Machine-learning estimates, not calculations

ML-HSE06 hybrid DFT predicts that Fe on Ti's site next to Na on Ti's site in tetragonal SrTiO3 (I4/mcm) has a binding energy E<sub>b</sub> (neutral pair from neutral constituents, energy cost of separating the pair) of 0.87 eV. ML-HSE06 hybrid DFT gives In on Y's site next to Ta on Y's site in cubic Y2O3 (Ia-3) (remark: shallow levels aren't counted) a double acceptor level (-/2-) above E<sub>v</sub> of 5.39 eV. ML-estimated HSE06 hybrid DFT gives the Sc-Mn pair (Sc<sub>Hf</sub>–Mn<sub>i</sub>) in baddeleyite-type hafnia a binding energy E<sub>b</sub> (Fermi level at the conduction band minimum, energy cost of separating the pair) of -0.04 eV. ML-HSE06 hybrid DFT gives Co diffusing interstitially in monoclinic aluminum oxide (C2/m, monoclinic) (θ-phase, +3 charge state) a migration barrier of 1.34 eV. estimated HSE06 hybrid DFT gives the vacancy-Cr pair (v<sub>Zr</sub>–Cr<sub>i</sub>) in monoclinic zirconium dioxide (P2<sub>1</sub>/c, monoclinic) a binding energy E<sub>b</sub> ((v<sub>Zr</sub>–Cr<sub>i</sub>)′′′ from v<sub>Zr</sub>′′′′ + Cr<sub>i</sub><sup>•</sup>, energy cost of separating the pair) of 2.8 eV. estimated HSE06 hybrid DFT predicts that the In-Se pair (In<sub>Ga</sub>–Se<sub>P</sub>) in gallium(III) phosphide has a binding energy E<sub>b</sub> (neutral pair from neutral constituents, energy cost of separating the pair) of 0.03 eV. ML-predicted HSE06 hybrid DFT predicts that the F-Co pair (F<sub>C</sub>–Co<sub>i</sub>) in 4H-silicon carbide (remark: shallow levels aren't counted) has a donor level (+/0) above E<sub>v</sub> of 2 eV. surrogate HSE06 hybrid DFT gives the Nb-Sc pair (Nb<sub>Ga</sub>–Sc<sub>Ga</sub>) in gallium(III) nitride a binding energy E<sub>b</sub> ((Nb<sub>Ga</sub>–Sc<sub>Ga</sub>)<sup>×</sup> from Nb<sub>Ga</sub><sup>×</sup> + Sc<sub>Ga</sub><sup>×</sup>, energy cost of separating the pair) of 0.22 eV.